ML estimates for real and hypothetical materials

[ML-r2SCAN+rVV10] amorphous titanium zirconium oxide (Zr/(Ti+Zr) = 0.33) (remark: a learned potential made the glass): elastic modulus = 130 GPa